Properties predicted by machine learning for real and hypothetical materials (not simulated directly).

* Al0.3125Ga0.6875As/InAs on GaAs(001): ML-HSE06 + SOC (remark: this method failed a lab check) E_v(Al0.3125Ga0.6875As) - E_v(InAs) -0.5 eV
* ScRhAu2 [Pnma]: ML-r2SCAN (remark: without LO-TO splitting) highest optical phonon frequency at Γ 233 cm⁻¹
* interface of GaAsSb (50% Sb) with In0.6875Al0.3125As0.4375P0.5625, strained to GaAs (001): ML-HSE06 + SOC (remark: this method failed a lab check) E_v(GaAs0.5Sb0.5) - E_v(In0.6875Al0.3125As0.4375P0.5625) 0.9 eV
* CuCrO4 [Imma]: ML-r²SCAN+U+rVV10 compression modulus 62 GPa
* Sc3InBi [Pm-3m], neutral Bi vacancy, Bi-rich: ML-r2SCAN defect formation enthalpy ΔH_f 3.8 eV
* Hf2Zn7Cu4Pd3 [Cm]: ML-r2SCAN compression modulus 140 GPa
* InAs [F-43m], Mg substitutional on In: ML-HSE06 (remark: further charges may be stable) (0/-) CTL above the VBM 0.0 eV
* InMoO4F [P21/c]: ML-r²SCAN and HSE06 electronic dielectric constant 3.2
* YOF [P21/c]: ML-r2SCAN effective mass of a hole (m*_h) 2.6 m_e
* crystalline Mo3Pd on top of ZrO2: ML-r2SCAN (remark: a learned potential made the glass) unrelaxed W_sep 2.7 J m-2
* SrPd2(110)/BaSiF6(11-20) interface: ML-r²SCAN+rVV10 with HSE06 band edges (remark: this method failed a lab check) n-type Schottky barrier height 3.0 eV
* Pb2SnO6 [P42/mnm]: ML-r2SCAN compression modulus 164 GPa
* Ca3SrRh8 [R3m]: ML-r2SCAN predicted band-gap energy 0.0 eV
* TaNb2Mo5 [I4/mmm]: ML-r2SCAN enthalpy of formation -0.1 eV per atom
* interface of β-Al0.75In0.25GaO3 with β-(Al0.25Ga0.75)2O3, strained to β-Al0.75Ga1.25O3 (010): an ML model of a dielectric-dependent hybrid + SOC (remark: this method failed a lab check) E_c(β-Al0.5Ga1.5O3) - E_c(β-Al0.75In0.25GaO3) 0.0 eV
* amorphous SiO2–HfO2 dielectric stack incorporating a layer of Ag–V–O with cation fractions of 75% Ag and 25% V: ML-r2SCAN (remark: a learned potential made the glass; this method failed a lab check; the HfO2 is largely crystalline) threshold voltage shift ΔV_th -0.84 V
* TaSi2/F-terminated diamond(001) contact: ML-r²SCAN with HSE06 band edges (remark: this method failed a lab check) n-type Schottky barrier height 1.3 eV
* Mg2CdTeO6 [P21/c]: ML-HSE06 electronic dielectric constant 3.5
* K2Te(111)/Li3NbO4(110) junction: ML-r²SCAN+rVV10 with HSE06 band edges E_v(K2Te) - E_v(Li3NbO4) 2.8 eV
* Rb2KMg2H7 [I4/mmm]: ML-HSE06 predicted band-gap energy 4.3 eV
* bilayer InGeS3: ML-r²SCAN+rVV10 (remark: this method failed a lab check) separation work 0.25 J m-2
* SnNi6Cu [P4/mmm], (1 0 2) surface: ML-r2SCAN E_vac − E_F 4.6 eV
* YHfPt2 [P21/m], (101) surface: ML-r2SCAN E_vac − E_F 3.5 eV
* Y4HfAl2Co2Si5 [R-3m]: ML-r2SCAN shear modulus G 76 GPa
* AlZn3TeNO10 [I4/mmm]: ML-r2SCAN conduction-band effective mass 0.7 m_e
* interface of Al0.125Ga0.875As0.625P0.375 with Zn0.625Cd0.375S0.5Se0.5, strained to GaAs (001): ML-HSE06 + SOC (remark: this method failed a lab check) E_v(Al0.125Ga0.875As0.625P0.375) - E_v(Zn0.625Cd0.375S0.5Se0.5) 0.9 eV
* Au2RuO5 [Pmma]: ML-r2SCAN compression modulus 73 GPa
* Ra2SiS4 [Pnma], Na on Ra's site: an ML model of the study of a defect (r²SCAN, against HSE06's band edges, with one trapped carrier's self-interaction removed) (remark: further charges may be stable) formation energy of the defect with the Fermi level at mid-gap, under growth conditions that favour it -0.5 eV
* Re [Im-3m], dilute V solute: ML-r2SCAN ΔH_sol (elemental solute reference) -0.8 eV
* RhO(HPO4)·4H2O [P-1]: ML-r²SCAN+U+rVV10 effective mass of a hole (m*_h) 14 m_e
* interface of LaGa0.75Sc0.25O3 with Sr0.5Pb0.5ZrO3, strained to LaScO3 (001): an ML model of a dielectric-dependent hybrid + SOC (remark: this method failed a lab check) E_v(LaGa0.75Sc0.25O3) - E_v(Sr0.5Pb0.5ZrO3) -0.8 eV
* crystalline NiPt on amorphous HfO2: ML-r2SCAN (remark: a learned potential made the glass) unrelaxed W_sep 1.4 J m-2